| Crystal | Method | Remark | Result |
|---|---|---|---|
| KNbO3/PbTi0.25Ge0.75O3 on NdGaO3(001) | an ML model of a dielectric-dependent hybrid+SOC | this method failed a lab check | ΔE$_c$ (PbTi$_{0.25}$Ge$_{0.75}$O$_3$ relative to KNbO$_3$) 0.72 eV |
| PbSnO3/LaAl0.5Y0.5O3 on PbSnO3(001) | an ML model of a dielectric-dependent hybrid+SOC | this method failed a lab check | ΔE$_c$ (LaAl$_{0.5}$Y$_{0.5}$O$_3$ relative to PbSnO$_3$) 2.97 eV |
| KSb$_{0.75}$Ta$_{0.25}$O$_3$/PbSnO$_3$ interface, pseudomorphic on SrTiO$_3$(001) | an ML model of a dielectric-dependent hybrid+SOC | this method failed a lab check | ΔE$_c$ (PbSnO$_3$ relative to KTa$_{0.25}$Sb$_{0.75}$O$_3$) 0.89 eV |
| β-InGaO$_3$/β-Al$_{1.25}$In$_{0.25}$Ga$_{0.5}$O$_3$ interface, pseudomorphic on β-Al$_{0.25}$In$_{0.25}$Ga$_{1.5}$O$_3$(010) | an ML model of a dielectric-dependent hybrid+SOC | this method failed a lab check | ΔE$_c$ (β-Al$_{1.25}$In$_{0.25}$Ga$_{0.5}$O$_3$ relative to β-InGaO$_3$) 1.49 eV |